{"compound": "a-Hf0.8La0.2O1.38N0.35/single-layer MoSe2 insulator-semiconductor interface", "method": "ML-r2SCAN with hybrid band edges", "remark": "a learned potential made the glass; this method failed a lab check", "electron barrier [eV]": 2.2}
{"compound": "melt-quenched amorphous Si0.67Al0.14La0.12Bi0.07O1.84", "method": "ML-r2SCAN with HSE06's shift", "remark": "a learned potential made the glass; this method failed a lab check", "predicted Tauc gap [eV]": 5.6}